Calculated results with some random noise added

Within approximate HSE06, B on Si's site next to O on C's site in 4H-SiC (remark: B_Si–O_C(-1) may not be converged; at or just beyond a band edge in HSE06) is found to have a 0/-1 thermodynamic level (from VBM) of 3.28 eV.

Within approximate HSE06, the Zr_Al-Zr_Al pair in α-Al2O3 is found to have an energy of the -1/-2 transition above the valence band top of 8.14 eV.

Within approximate HSE06, fluorine on the oxygen site next to scandium replacing a hafnium atom in monoclinic HfO2 (P21/c) is found to have a ε(0/-1) referenced to the valence band edge of 5.75 eV.

Within approximate HSE06, a complex of a magnesium atom occupying a scandium site and zirconium at a scandium site in cubic Sc2O3 is found to have a 0/-2 charge-state transition energy above the VBM of 5.3 eV.

Within approximate HSE06, La vacancy in rhombohedral LaAlO3 (R-3c) is found to have a ε(+1/0) referenced to the valence band edge of 0.3 eV.

Within approximate HSE06, a vacancy on the aluminum site paired with a V_N vacancy in wurtzite AlN (P63mc) (remark: at or just beyond a band edge in HSE06) is found to have a E(-2/-3) − E_VBM of 6.15 eV.

Interstitial H immediately neighbouring the Si-on-B substitution in h-BN (P63/mmc) was studied in approximate HSE06, where its ε(+2/0) referenced to the valence band edge equals 1.22 eV.

A nearest-neighbor pair of Mg in place of one Ga atom and C substituting for O in beta-Ga2O3 (C2/m) was studied in approximate HSE06, where its ε(-1/-2) − E_V equals 3.14 eV.

A vacancy of W next to interstitial H in bulk 2H-WS2 was studied in approximate HSE06, where its transition level above valence band (-1/-2) equals 0.86 eV.

Within approximate HSE06, P vacancy in zinc-blende InP is found to have a ε(+1/-1) above the valence band maximum of 0.84 eV.

The Sc-on-Hf substitution paired with substitutional N on the O site at nearest-neighbour distance in HfZrO4 (Pc) (an ordered alloy) was studied in approximate HSE06, where its E(+2/+1) − E_VBM equals 1.67 eV.

Within approximate HSE06, the Hf_La-N_O complex in A-La2O3 is found to have a thermodynamic +3/0 level above the valence band of 2.62 eV.

P on Si's site next to Sn on Si's site in α-quartz SiO2 was studied in approximate HSE06, where its +1/0 ionization level above the VBM equals 5.02 eV.

A Si atom occupying a Ga site paired with a V_N vacancy in wurtzite GaN was studied in approximate HSE06 (remark: Si_Ga–v_N(+4) may not be converged), where its +4/+2 level, VBM-referenced equals 0.49 eV.

A complex of Ge occupying one Y site and N occupying one O site at nearest-neighbour separation in bixbyite Y2O3 was studied in approximate HSE06, where its +3/+1 level, VBM-referenced equals 1.99 eV.

A complex of a H atom at an interstitial site and a H interstitial in zinc-blende ZnS was studied in approximate HSE06, where its transition level above valence band (+2/0) equals 0.09 eV.